Estimated by a model fitted to DFT

Compound, Functional, Remark, Ideal work of separation [J/m2]
Ni(110)/K2PdCl4(001) interface, surrogate r²SCAN+rVV10, this method failed a lab check: work of separation, 1.35
Cmcm CaSO4(001) on R-3m Cs2O(0001), surrogate r²SCAN+rVV10, -, 0.31
Pt3Si(110)/Ge(100) interface, surrogate r²SCAN+rVV10, this method failed a lab check: work of separation, 2.54
PtGe(001)/LuRh2(100) interface, surrogate r²SCAN+rVV10, -, 3.2
P4/mmm MnIr(112) on I4/mmm Hf3Te2(001), surrogate r²SCAN+rVV10, -, 1.29
t-HfO2(001)/YN(100) interface, surrogate r²SCAN+rVV10, -, 1.52
I4/mcm Zr2Si(211) on Fm-3m VN(100), surrogate r²SCAN+rVV10, -, 2.81
Ba2ZnN2(001)/NaF(100) interface, surrogate r²SCAN+rVV10, -, 0.36
RhTe(10-10)/Au(100) interface, surrogate r²SCAN+rVV10, -, 1.27
Fddd TiSi2(001) on P-3m1 Tm2O2S(0001), surrogate r²SCAN+rVV10, this method failed a lab check: work of separation, 1.45
Fm-3m Ag(110) on Fd-3m Fe3O4(110), surrogate r²SCAN+rVV10, -, 1.29
HfRu(100)/AlTaO4(010) interface, surrogate r²SCAN+rVV10, this method failed a lab check: work of separation, 3.03
Zr5Te4(100)/rhombohedral InSe(0001) interface, surrogate r²SCAN+rVV10, this method failed a lab check: work of separation, 0.23
LaMg(100)/LaCuO3(10-14) interface, surrogate r²SCAN+rVV10, -, 5.73
BaMgF4(010)/Ba2BiSbO6(11-20) interface, surrogate r²SCAN+rVV10, -, 0.77
tetragonal MoO2(101)/CoPt(100) interface, surrogate r²SCAN+rVV10, -, 2.54
Pm-3m NbIr3(110) on Cmcm ScGe(111), surrogate r²SCAN+rVV10, -, 4.14
SiTe2(0001)/ZrS3(001) interface, surrogate r²SCAN+rVV10, this method failed a lab check: work of separation, 0.24
Bi4Se3(0001)/Rb2O(111) interface, surrogate r²SCAN+rVV10, this method failed a lab check: work of separation, 0.4
cubic GaN(110)/SrAgP(10-10) interface, surrogate r²SCAN+rVV10, -, 1.09
TmTl(100)/CuCrO2(1-102) interface, surrogate r²SCAN+rVV10, this method failed a lab check: work of separation, 2.51
Na(110)/Y5Ge3(10-10) interface, surrogate r²SCAN+rVV10, -, 0.96
NbB(001)/TaN(10-11) [P-6m2] interface, surrogate r²SCAN+rVV10, -, 4.07
CuS(0001)/CaAg(001) interface, surrogate r²SCAN+rVV10, -, 2.17